La3ZrCu2 in Immm
functional: ML-DFT (r2SCAN)
bare conduction-electron plasma energy E$_p$: 3.26 eV

CuBi6As4RhSe6 in P-62m
functional: ML-DFT (r2SCAN)
bare conduction-electron plasma energy E$_p$: 2.06 eV